# Properties predicted by machine learning for known or invented materials (not first-principles results)

1L BiOBr on a TaSe2 electrode by ML-r2SCAN+rVV10 -> unrelaxed work of separation 0.23 J/m²
monolayer MoSSe (Se side down) on NbN(100) by ML-r2SCAN+rVV10 -> unrelaxed work of separation 0.95 J/m²
1L α-In2Se3 (tetrahedral In down) on an Al(110) electrode by ML-r2SCAN+rVV10 -> unrelaxed work of separation 0.71 J/m²
1L BiOCl on a VTe2 electrode by ML-r2SCAN+rVV10 -> unrelaxed work of separation 0.22 J/m²
1L MoSSe (S side down) on a Sn(100) electrode by ML-r2SCAN+rVV10 -> unrelaxed work of separation 0.44 J/m²
1L antimonene on an AuAl2(111) electrode by ML-r2SCAN+rVV10 -> unrelaxed work of separation 0.87 J/m²
1L SnSe on an Y(0001) electrode by ML-r2SCAN+rVV10 -> unrelaxed work of separation 3.91 J/m²
1L GaTe on a Ni(111) electrode by ML-r2SCAN+rVV10 -> unrelaxed work of separation 1.14 J/m²
1L TiS3 on a Bi(0001) electrode by ML-r2SCAN+rVV10 -> unrelaxed work of separation 0.35 J/m²
1L ZrSe2 on a Cd(0001) electrode by ML-r2SCAN+rVV10 -> unrelaxed work of separation 0.58 J/m²
monolayer MoSSe (Se side down) on NiTe2 by ML-r2SCAN+rVV10 -> unrelaxed work of separation 0.30 J/m²
monolayer h-BN on Ti(10-10) by ML-r2SCAN+rVV10 -> unrelaxed work of separation 1.61 J/m²
1L MoSe2 on a TaN(100) electrode by ML-r2SCAN+rVV10 -> unrelaxed work of separation 1.36 J/m²
monolayer MoSSe (Se side down) on Cd(10-10) by ML-r2SCAN+rVV10 -> unrelaxed work of separation 0.43 J/m²
1L WSe2 on an Au(111) electrode by ML-r2SCAN+rVV10 -> unrelaxed work of separation 0.62 J/m²